Calculated results with some random noise added

| Crystal | Space group | System | Method | Remark | Result |
|---|---|---|---|---|---|
| monoclinic HfO2 | P21/c | Lu on Hf's site next to interstitial Li | approximate HSE06 | some electrons of Lu_Hf–Li_i(-1) may be the host's own; some electrons of Lu_Hf–Li_i(-2) may be the host's own | charge-state transition level (-/2-) referenced to the VBM 5.68 eV |
| HZO | Pc, monoclinic | nearest-neighbor C_O–W_Hf pair, ordered alloy | approximate HSE06 | the host may rearrange around C_O–W_Hf(+6); C_O–W_Hf(+6) may not be converged; the host may rearrange around C_O(+4) | pair binding energy ((C_O–W_Hf) (q = +6) formed from C_O (q = +4) + W_Hf (q = +2), isolated defects minus complex) 0.57 eV |